Machine-learning estimates for possibly hypothetical materials

With ML-r2SCAN meta-GGA, we obtain for cubic Ga₄Ir₃Mg₂Zn in No. 215 a density of electronic states at ε_F of 0.34 per eV per atom.
Calculations on monoclinic Ag₃AuZn₆ in No. 11 with ML-r2SCAN meta-GGA yield a density of electronic states at ε_F of 0.24 per eV per atom.
Calculations on tetragonal AgFeSi₂ in No. 123 with ML-r2SCAN meta-GGA yield a density of electronic states at ε_F of 0.26 per eV per atom.
Calculations on orthorhombic La₅Ru₆ in No. 65 with ML-r2SCAN meta-GGA yield a density of electronic states at ε_F of 0.61 per eV per atom.